MgZr2Bi4 / ML-estimated θ_D / 130 K
Reminder to self: ML-estimated Debye temperature of FPtTm = 430 kelvin.
-- ML-estimated Debye temperature of CsNi2Te2 is 220 K
BMoC (room temperature) — ML-estimated θ_D: 755 kelvins
Actually the ML-estimated Debye temperature θ_D of C2ClO is 182 K.
HfSnPt2 displays an ML-estimated Debye temperature of 140 K.
By comparison, the ML-estimated Debye characteristic temperature of Ge2LaLi2 is 320 kelvin.
Ca3Rh4Sb4 (#217) possesses an ML-estimated Debye θ of 235 kelvins.
Panel (b): Ti2.46Ni2Sn0.54, room-temperature ML-estimated Debye temperature 393 K.
For the model, SbTe3 gets an ML-estimated Debye temperature of 160 K.
Bear in mind that LaGa2Pd3 has an ML-estimated Debye characteristic temperature of 220 kelvins.